Output of a DFT surrogate for known or invented materials (not calculations).

ML-r²SCAN run on Al3Si3BiO12 in Pm finished: effective mass of electrons = 1.30 m_0
ML-r²SCAN+rVV10 with HSE06 band edges run on P63/mmc Co(10-10) on F-43m GaP(110) (remark: this method failed a lab check) finished: Schottky barrier height for electrons = 1.13 eV
ML-r²SCAN+rVV10 run on non-crystalline Si27.1B9.5O53.2N10.1 (remark: a learned potential made the glass) finished: E_form = -2.50 eV atom⁻¹
ML-r²SCAN run on amorphous cobalt-iron-phosphorus (63 at.% Co, 25 at.% Fe and 12 at.% P) (remark: a learned potential made the glass; the modulus is about 15% above a fully relaxed glass's) finished: Young's modulus E = 157 GPa
ML-r²SCAN run on Ta2ON2 in Ibca, (111) surface finished: work function = 3.81 eV
an ML model of a dielectric-dependent hybrid + SOC run on NaTa0.25Nb0.75O3/BaTiO3 on Ba0.5Sr0.5TiO3(001) (remark: this method failed a lab check) finished: conduction band offset (BaTiO3 relative to NaTa0.25Nb0.75O3) = 0.12 eV
ML-r²SCAN+rVV10 run on Sn2GeF8 in C2/m, (11-4) surface, from the bulk band edges finished: IP = 7.27 eV
ML-HSE run on GaAl4N5 in Cmc2_1 finished: predicted bandgap = 5.08 eV